At the ML-r2SCAN with HSE06 band edges level, interstitial S in ordered Cd₀.₂₅Zn₀.₇₅S (P-43m) (remark: further charges may be stable) shows a transition level above valence band (+1/0) of 0.61 eV.

According to ML-HSE06, Si replacing vanadium in V₂BaTeO₈ (P2₁/c) (remark: further charges may be stable) has a transition level above valence band (+1/0) of 0.66 eV.

At the ML-HSE06 level, W replacing Ta in argyrodite-type TaAg₇S₆ (Pc) (remark: further charges may be stable) shows a transition level above valence band (+1/0) of 1.22 eV.

According to ML-r2SCAN+rVV10 with HSE06 band edges, Cr replacing Zn in ordered ZnTe₀.₅Se₀.₅ (I-42d) (remark: further charges may be stable) has a transition level above valence band (+1/0) of 0.41 eV.

At the ML-HSE06 level, a missing N atom in Sr₇HfN₆ (strontium hafnium nitride) (Pbcn) (remark: further charges may be stable) shows a transition level above valence band (+1/0) of 2.18 eV.

At the ML-HSE06 level, O on N's site in GaSc7N8 (Cm) (remark: further charges may be stable) shows a transition level above valence band (+1/0) of 1.49 eV.

At the ML-HSE06 level, a missing Ge atom in Sr₃MgGe₂ (strontium magnesium germanide) (Ibam) (remark: further charges may be stable) shows a transition level above valence band (+1/0) of 0.64 eV.

At the ML-r2SCAN+rVV10 with HSE06 band edges level, P replacing Se in GeAsSe (Pnna) (remark: further charges may be stable) shows a transition level above valence band (+1/0) of 0.67 eV.

At the ML-HSE06 level, interstitial Cd in LiSr4CeCd4As7 (R3m) (remark: further charges may be stable) shows a transition level above valence band (+1/0) of 0.82 eV.

According to ML-HSE06, Cl replacing O in Al₃Sr₃Ge₂SbO₁₄ (P321) (remark: further charges may be stable) has a transition level above valence band (+1/0) of 4.39 eV.

According to ML-HSE06, a missing N atom in WN₂ (tungsten nitride) (Fd-3m) (remark: further charges may be stable) has a transition level above valence band (+1/0) of 1.39 eV.

At the ML-DD-RSH-CAM level, a missing O atom in CuP₂O₆ (C2/c) (remark: further charges may be stable) shows a transition level above valence band (+1/0) of 3.34 eV.

According to ML-DD-RSH-CAM, Br replacing S in Na₃Rh₂NpS₆ (sodium rhodium neptunium sulfide) (C2/m) (remark: further charges may be stable) has a transition level above valence band (+1/0) of 1.39 eV.

According to ML-r2SCAN+rVV10 with HSE06 band edges, Sn replacing In in InAgGeTe₄ (I-4) (remark: further charges may be stable) has a transition level above valence band (+1/0) of 0.88 eV.

At the ML-HSE06 level, Rh replacing Ca in SrCaZnP₂ (strontium calcium zinc phosphide) (Cmc2₁) (remark: further charges may be stable) shows a transition level above valence band (+1/0) of 0.28 eV.

At the ML-r2SCAN+rVV10 with HSE06 band edges level, F replacing O in C₁₃H₉ClN₂O₂ (P2₁) (remark: further charges may be stable) shows a transition level above valence band (+1/0) of 1.16 eV.

At the ML-r2SCAN with HSE06 band edges level, W on V's site in Sr2VN3 (C2/c) (remark: further charges may be stable) shows a transition level above valence band (+1/0) of 2.37 eV.

At the ML-r2SCAN with HSE06 band edges level, F replacing O in KNb₃O₈ (potassium niobium oxide) (Cmcm) (remark: further charges may be stable) shows a transition level above valence band (+1/0) of 3.75 eV.

At the ML-HSE06 level, N on C's site in Sc2CF2 (P-3m1) (remark: further charges may be stable) shows a transition level above valence band (+1/0) of 1.83 eV.

According to ML-r2SCAN with HSE06 band edges, a missing Ga atom in Ba₂InGaO₅ (barium indium gallium oxide) (Imma) (remark: further charges may be stable) has a transition level above valence band (+1/0) of 0.50 eV.

At the ML-r2SCAN with HSE06 band edges level, Ac replacing Ag in MgAg₂GeO₄ (I-4) (remark: further charges may be stable) shows a transition level above valence band (+1/0) of 1.96 eV.

At the ML-r2SCAN with HSE06 band edges level, V on Mg's site in Mg4CdS5 (I-4m2) (remark: further charges may be stable) shows a transition level above valence band (+1/0) of 2.27 eV.

According to ML-DD-RSH-CAM, a missing N atom in Mg₃CaSiN₄ (I4₁/a) (remark: further charges may be stable) has a transition level above valence band (+1/0) of 3.99 eV.

At the ML-HSE06 level, interstitial Ca in TaTiGdCaO₇ (Imma) (remark: further charges may be stable) shows a transition level above valence band (+1/0) of 4.09 eV.